junction between K0.5Na0.5Ta0.5Nb0.5O3 and LaScO3, pseudomorphic on SrTiO3(001)
functional: an ML model of a dielectric-dependent hybrid+SOC
remark: this method failed a lab check
conduction band lineup (LaScO3 measured from K0.5Na0.5Ta0.5Nb0.5O3): 2.9 eV

junction between NaSbO3 and AgSbO3, pseudomorphic on LaGaO3(001)
functional: an ML model of a dielectric-dependent hybrid+SOC
remark: this method failed a lab check
conduction band lineup (AgSbO3 measured from NaSbO3): -1.0 eV

β-Al0.75In0.5Ga0.75O3/β-Ga2O3 on β-AlGaO3(001)
functional: an ML model of a dielectric-dependent hybrid+SOC
remark: this method failed a lab check
conduction band lineup (β-Ga2O3 measured from β-Al0.75In0.5Ga0.75O3): 0.0 eV

junction between β-AlxIn1−xGaO3 (x = 0.75) and β-(AlxGa1−x)2O3 (x = 0.625), pseudomorphic on β-Al0.75Ga1.25O3(010)
functional: an ML model of a dielectric-dependent hybrid+SOC
remark: this method failed a lab check
conduction band lineup (β-Al1.25Ga0.75O3 measured from β-Al0.75In0.25GaO3): 0.9 eV